These calculated values have been blurred a little, so none is exact

When S migration by the interstitial mechanism in InP [F-43m] (zinc-blende, charge 0) is calculated with approximate r2SCAN, the migration barrier in all three dimensions is 0.9 eV.

When the fluorine interstitial adjacent to a substitutional gold dopant (F_i–Au_Si) in elemental silicon is calculated with approximate HSE06, the binding energy of the complex for Au_Si (q = +1) + F_i (q = +1) -> (Au_Si-F_i) (q = +2) (energy released on pairing) is 0.44 eV.

When the oxygen interstitial adjacent to a substitutional tin dopant (O_i–Sn_Ge) in germanium is calculated with approximate HSE06, the binding energy of the complex for Sn_Ge (q = 0) + O_i (q = 0) -> (Sn_Ge-O_i) (q = 0) (energy released on pairing) is 0.24 eV.

We ran approximate HSE06 on a manganese-on-gallium substitution adjacent to a magnesium-on-gallium substitution (MnGa–MgGa) in gallium mononitride and found that its binding energy of the complex for Mg_Ga (q = -1) + Mn_Ga (q = 0) -> (Mg_Ga-Mn_Ga) (q = -1) (energy released on pairing) is -0.35 eV.

We ran approximate HSE06 on a titanium-on-gallium substitution adjacent to a carbon-on-oxygen substitution (TiGa–CO) in β-gallium sesquioxide (remark: C_O–Ti_Ga(+6) has rearranged away from the named sites; C_O–Ti_Ga(+6) may not be converged; the host may rearrange around C_O–Ti_Ga(+6); C_O(+5) may not be converged) and found that its binding energy of the complex for C_O (q = +5) + Ti_Ga (q = +1) -> (C_O-Ti_Ga) (q = +6) (energy released on pairing) is -1.3 eV.

When a calcium-on-zirconium substitution adjacent to a carbon-on-oxygen substitution (CaZr–CO) in monoclinic zirconium(IV) oxide [P21/c] is calculated with approximate HSE06, the binding energy of the complex for C_O (q = -2) + Ca_Zr (q = -2) -> (C_O-Ca_Zr) (q = -4) (energy released on pairing) is -1.18 eV.

When a vanadium-on-silicon substitution adjacent to a fluorine-on-carbon substitution in 4H-carborundum [P63mc] is calculated with approximate HSE06 (remark: F_C–vanadium_Si(+4) may not be converged), the binding energy of the complex for Fermi level at the valence band maximum (energy released on pairing) is -0.2 eV.

When interstitial manganese (Mn_i) diffusion in anatase titanium(IV) oxide [I41/amd] (3+ charge state, unpaired electrons: 4) is calculated with approximate r2SCAN, the migration barrier in all three dimensions is 0.95 eV.

We ran approximate HSE06 on a nitrogen-on-oxygen substitution adjacent to a germanium-on-yttrium substitution (NO–GeY) in C-type yttrium sesquioxide and found that its binding energy of the complex for Ge_Y (q = +1) + N_O (q = +2) -> (Ge_Y-N_O) (q = +3) (energy released on pairing) is 0.94 eV.

When Zn migration by the vacancy mechanism in BeO [P63mc] (wurtzite, on Be's site, paired with a vacancy of Be, charge -2) is calculated with approximate HSE06, the (0 0 1) in-plane migration barrier is 1.48 eV.

When a boron-site vacancy adjacent to a sulfur-on-nitrogen substitution (VB–SN) in c-boron nitride is calculated with approximate HSE06, the binding energy of the complex for Fermi level at the valence band maximum (energy released on pairing) is 2.01 eV.

When an oxygen-site vacancy adjacent to a nitrogen-on-oxygen substitution (VO–NO) in cubic scandium sesquioxide [Ia-3] is calculated with approximate HSE06, the binding energy of the complex for N_O (q = -1) + V_O (q = 0) -> (N_O-V_O) (q = -1) (energy released on pairing) is -0.31 eV.

When a zirconium-on-aluminum substitution adjacent to a hafnium-on-aluminum substitution (ZrAl–HfAl) in aluminium nitride is calculated with approximate HSE06, the ε(0/−1) − Ev is 5.06 eV.

When a zirconium-on-hafnium substitution adjacent to an aluminum-on-hafnium substitution (ZrHf–AlHf) in polar orthorhombic hafnium(IV) oxide [Pca21] is calculated with approximate HSE06 (remark: the host may rearrange around Al_Hf–Zr_Hf(+2)), the ε(+2/+1) − Ev is 0.66 eV.

We ran approximate HSE06 on Cl on Se's site next to a vacancy of Se in 2H-WSe2 [P63/mmc] and found that its ε(0/−1) − Ev is 1.23 eV.

When a strontium-on-hafnium substitution adjacent to a lanthanum-on-zirconium substitution (SrHf–LaZr) in monoclinic hafnium zirconate [Pc] (an ordered alloy) is calculated with approximate HSE06, the Ec − ε(0/−1) is 4.91 eV.